Surrogate-model predictions

surrogate r2SCAN+rVV10 run on Pm-3m ScAl3(110) on Im-3m Fe(110) finished: work of separation per unit area = 3.72 J/m^2
surrogate r2SCAN+rVV10 run on NbAs (103) [I41md] on Co2FeAl (111) [Fm-3m] finished: work of separation per unit area = 3.32 J/m^2